Machine-learning estimates, not calculations

At the estimated r2SCAN level, the Li–vacancy pair moving on the Al sublattice in zinc-blende aluminium arsenide (F-43m, cubic) (q = -5) shows a migration barrier of 1.65 eV.
According to surrogate HSE06, the Se–vacancy pair moving on the O sublattice in zircon-type ZrSiO4 (I41/amd, tetragonal) (q = +2) has a migration barrier of 2.72 eV.
At the ML-HSE06 level, S diffusing interstitially in bulk 2H-tungsten(IV) selenide (P63/mmc, hexagonal) (q = 0) shows a migration barrier of 1.01 eV.
According to estimated HSE06, Mn diffusing interstitially in rutile titanium(IV) oxide (P42/mnm, tetragonal) (q = +3) has a migration barrier of 1.05 eV.
According to estimated HSE06, Cu diffusing interstitially in zinc-blende boron nitride (F-43m, cubic) (q = +2) has a migration barrier of 0.98 eV.
At the ML-HSE06 level, the B–vacancy pair moving on the Ca sublattice in fluorite-type calcium difluoride (Fm-3m, cubic) (q = -1) shows a migration barrier of 1.63 eV.
At the estimated r2SCAN level, the As–vacancy pair moving on the Al sublattice in wurtzite aluminium nitride (P63mc, hexagonal) (q = -1) shows a migration barrier of 3.03 eV.
At the surrogate HSE06 level, the Cd–vacancy pair moving on the Si sublattice in diamond-cubic elemental silicon (Fd-3m, cubic) (q = +2) shows a migration barrier of 1.55 eV.
According to surrogate r2SCAN, Mo migration by the interstitial mechanism in Si2N2O (Cmc21) (orthorhombic, charge +3) has a migration barrier of 0.95 eV.
According to estimated r2SCAN, the Sn–vacancy pair moving on the C sublattice in 4H-carborundum (P63mc, hexagonal) (q = +1) has a migration barrier of 6.52 eV.
According to ML-estimated r2SCAN, Sn diffusing interstitially in garnet Y3Al5O12 (Ia-3d, cubic) (q = +4) has a migration barrier of 1.65 eV.